Surrogate-model predictions

| Formula | Theory | Remark | Interface separation energy [J/m^2] |
|---|---|---|---|
| K (110) on rock salt-type MgO (001) | ML-predicted r2SCAN+rVV10 | this method failed a lab check: a work of adhesion's change between two substrates | 0.23 |